Estimates from a network trained on simulations (not calculations).

monoclinic RbInSe2 (space group C2/c, #15), (001) surface by ML-r2SCAN+rVV10 => E_surf 0.32 J/m^2